Surrogate-model predictions

wurtzite GaN, nearest-neighbour pair of a vacancy on the N sublattice and Y occupying one Ga site by ML-predicted HSE06 => binding energy for E_F pinned at the valence band's top 0.42 eV
cuprite Cu2O, complex of Mg substituting for Cu and Mn in place of one Cu atom by surrogate HSE06 (remark: shallow levels aren't counted) => E(+1/0) − E_VBM 1.49 eV
monoclinic ZrO2, extra, interstitial O atom beside Fe substituting for Zr by ML-estimated HSE06 => reaction energy gain for Fe_Zr(0) + O_i(0) → Fe_Zr–O_i(0) 0.56 eV
cubic BN, +2 state of Pt in interstitial configuration by ML-estimated r2SCAN => migration barrier 2.47 eV
beta-Si3N4 (P63/m), nearest-neighbor pair of C substituting for N and a B atom occupying a Si site by surrogate HSE06 => energy gain upon B_Si(-1) + C_N(+1) → B_Si–C_N(0) 1.58 eV
orthorhombic Si2N2O, Na_Si substitution beside a silver atom occupying a silicon site by ML-predicted HSE06 => binding energy (positive if they attract) (Fermi level at mid-gap) -1.04 eV
silicon, Fe atom at an interstitial site beside Se substituting for Si by ML-HSE06 => binding energy associated with Se_Si(0) + Fe_i(0) → Se_Si–Fe_i(0) 0.57 eV
MgO (Fm-3m), Ge_Mg-N_O pair by surrogate HSE06 => association energy for Ge_Mg(+2) + N_O(-1) → Ge_Mg–N_O(+1) 2.36 eV
monoclinic HfO2, Re replacing a Hf atom next to interstitial N by ML-HSE06 (remark: shallow levels aren't counted) => -3/-4 charge-state transition energy above the VBM 5.5 eV
rutile SnO2, Mo_Sn-V_O pair by estimated HSE06 (remark: shallow levels aren't counted) => transition level below conduction band (+3/+2) 1.35 eV
TiO2 (P42/mnm), Ti-site Ta with an adjacent Ti vacancy, q = -3, rutile by ML-HSE06 => diffusion barrier 2.59 eV
CuAu-I ordered InGaAs2 (P-4m2), Ti on In's site next to a vacancy of In, an ordered alloy by surrogate HSE06 (remark: shallow levels aren't counted) => E_C − ε(-1/-2) 0.07 eV
β-Ga2O3 (C2/m), Hf_Ga-Sr_Ga pair by surrogate HSE06 => stabilization energy of the pair in Hf_Ga(+1) + Sr_Ga(-1) → Hf_Ga–Sr_Ga(0) 0.5 eV
zinc-blende CdTe (F-43m), 1NN complex of Co at an interstitial site with the Br_Te substitutional defect by ML-HSE06 => binding energy (Fermi level at the valence band's top) -0.44 eV
HfSiO4, Br_O + V_O complex in charge state +1, zircon-type by surrogate r2SCAN => migration barrier 4.08 eV
C (Fd-3m), nearest-neighbour configuration of interstitial Cr and one Si atom in place of a host C atom by surrogate HSE06 (remark: shallow levels aren't counted) => thermodynamic charge transition level (+1/0) from the valence band 3.65 eV